ML estimates for known or invented materials (not first-principles results)

ML-r2SCAN+rVV10 with HSE06 band edges predicts that KYS2 (10-14) deposited on SnO2 (100), coincidence cell 2 has a barrier height for holes going from KYS2 to SnO2 of 2.38 eV.
ML-r2SCAN+rVV10 gives the Ta (110)–SnO2 (101) (rutile type) interface (remark: this method failed a lab check) a work of separation of 4.58 J m⁻².
ML-r²SCAN predicts that the (101) surface of FeGa [P4/nmm] has a vacuum work function of 4.36 eV.
ML-r2SCAN with HSE06 band edges predicts that arsenic substituting for silicon in monoclinic barium disilicate (growth conditions giving the lowest defect formation energy) (remark: further charges may be stable) has a formation energy for EF in the middle of the band gap of 1.40 eV.